Machine-learning estimates for possibly hypothetical materials:

| compound | space group | case | theory | remark | result |
|---|---|---|---|---|---|
| AsGaNa | C2/m | Fe dopant on a Na site | an ML model of the study of a defect (r²SCAN, against HSE06's band edges) | further charges may be stable | ΔEf of the defect at midgap under optimal growth conditions for its formation 1.4 eV |
| ZnBeGe2N4 | Pc | Ga on Ge's site | an ML model of the study of a defect (r²SCAN, against HSE06's band edges) | further charges may be stable | ΔEf of the defect at midgap under optimal growth conditions for its formation 0.6 eV |
| Al8Ag8Te12Se3S | P1 | Li on Al's site, in the growth that favours it most | ML-r²SCAN+rVV10 with HSE06 band edges | further charges may be stable | defect formation energy at mid-gap 0.8 eV |
| YZnPO | R-3m | interstitial Fe | an ML model of the study of a defect (r²SCAN, against HSE06's band edges) | further charges may be stable | ΔEf of the defect at midgap under optimal growth conditions for its formation 3.0 eV |
| AlIrMgTi | F-43m | In dopant on an Al site, in the growth that favours it most | ML-r²SCAN with HSE06 band edges | further charges may be stable | defect formation energy at mid-gap 0.3 eV |
| gallium orthovanadate | P2/c | Ir dopant on a vanadium site, in the growth that favours it most | ML-r²SCAN with HSE06 band edges | further charges may be stable | defect formation energy at mid-gap 1.4 eV |
| BiCa3N | Pm-3m | La dopant on a Ca site, in the growth that favours it most | ML-r²SCAN with HSE06 band edges | further charges may be stable | defect formation energy at mid-gap -0.3 eV |
| pyrochlore O7Pt2Y2 | - | Ca dopant on an Y site | an ML model of the study of a defect (r²SCAN+rVV10, against HSE06's band edges, with one trapped carrier's self-interaction removed) | further charges may be stable | ΔEf of the defect at midgap under optimal growth conditions for its formation -0.1 eV |
| distrontium silicide | Pnma | Al dopant on a Si site, in the growth that favours it most | ML-r²SCAN with HSE06 band edges | further charges may be stable | defect formation energy at mid-gap 0.5 eV |
| trizirconium tetranitride | P63/m | interstitial Ag atom | an ML model of the study of a defect (r²SCAN, against HSE06's band edges) | further charges may be stable | ΔEf of the defect at midgap under optimal growth conditions for its formation 2.4 eV |
| La2MoO6 | I41/acd | Cl on O's site, in the growth that favours it most | ML-r²SCAN with HSE06 band edges | further charges may be stable | defect formation energy at mid-gap 1.1 eV |
| tin(IV) oxide | P42/mnm | F dopant on an O site | an ML model of the study of a defect (r²SCAN, against HSE06's band edges) | further charges may be stable | ΔEf of the defect at midgap under optimal growth conditions for its formation -1.1 eV |